A fitted model's guesses for real and hypothetical materials:

Mg-Li-Al compound Mg2Li5Al [#55]
functional: ML-r2SCAN
reflectance (650 nm): 74 %

Ba-Fe-Ag compound Ba4Fe3Ag [#6]
functional: ML-r2SCAN
reflectance (650 nm): 48 %

Hf-Zr-Mo-Pt compound HfZrMoPt [#216]
functional: ML-r2SCAN
reflectance (650 nm): 58 %

Sr2TiAg2 [P4/mbm]
functional: ML-r2SCAN
reflectance (650 nm): 59 %

Fe-Zr-Mn compound Fe3ZrMn2 [#123]
functional: ML-r2SCAN
reflectance (650 nm): 58 %

ScTa2C3 [Immm]
functional: ML-r2SCAN
reflectance (650 nm): 33 %

Ca-Ga-Sn compound Ca2Ga5Sn [#63]
functional: ML-r2SCAN
reflectance (650 nm): 59 %

Nb4La3Sr6Sb9P2 [#139]
functional: ML-r²SCAN+rVV10
reflectance (650 nm): 37 %

HfNb3Ru4 [Pmmm]
functional: ML-r2SCAN
reflectance (650 nm): 51 %

Al-Mg compound Al8Mg [#139]
functional: ML-r2SCAN
reflectance (650 nm): 87 %

NiGe2Pd29W3 [#71]
functional: ML-r2SCAN
reflectance (650 nm): 67 %

La-Mn-Au-Al compound La2MnAu3Al4 [#115]
functional: ML-r2SCAN
reflectance (650 nm): 54 %

BaPt2Al2 [P4/nmm]
functional: ML-r2SCAN
reflectance (650 nm): 65 %

scandium arsenide (Sc3As2) [#139]
functional: ML-r²SCAN+rVV10
reflectance (650 nm): 34 %

Mg-Rh-Ag compound Mg2RhAg2 [#65]
functional: ML-r2SCAN
reflectance (650 nm): 71 %

Al6MnRh5 [Cmmm]
functional: ML-r2SCAN
reflectance (650 nm): 51 %

LaHfSiGeIr2 [#62]
functional: ML-r2SCAN
reflectance (650 nm): 44 %

SrPd3ZnIn [P-6m2]
functional: ML-r2SCAN
reflectance (650 nm): 62 %

Pt2PdGa4NbLa2 [#2]
functional: ML-r2SCAN
reflectance (650 nm): 56 %

PtS-type PtO
functional: ML-r2SCAN
reflectance (650 nm): 33 %

GaZn3AlHfGe4 [#115]
functional: ML-r2SCAN
reflectance (650 nm): 60 %

Mg5VFe4Co [Cmmm]
functional: ML-r2SCAN
reflectance (650 nm): 58 %

FZnRu2 [#225]
functional: ML-r2SCAN
reflectance (650 nm): 61 %

Mg4AlGe3 [Pmm2]
functional: ML-r2SCAN
reflectance (650 nm): 46 %

Zr-Pd-Bi compound ZrPd2Bi [#123]
functional: ML-r2SCAN
reflectance (650 nm): 53 %

chromium ruthenium telluride (Cr2Ru6Te) [#225]
functional: ML-r2SCAN
reflectance (650 nm): 65 %

scandium arsenide (Sc5As8) [#12]
functional: ML-r²SCAN+rVV10
reflectance (650 nm): 46 %

LaSc2Cu [P4/mmm]
functional: ML-r2SCAN
reflectance (650 nm): 62 %

Zr2NaBSe2 [#166]
functional: ML-r²SCAN+rVV10
reflectance (650 nm): 31 %

Y4PdAg2 [R-3m]
functional: ML-r2SCAN
reflectance (650 nm): 59 %

cesium zirconium selenide (CsZr6Se8) [#147]
functional: ML-r2SCAN
reflectance (650 nm): 37 %

SbBi2 [C2/m]
functional: ML-r²SCAN+rVV10
reflectance (650 nm): 83 %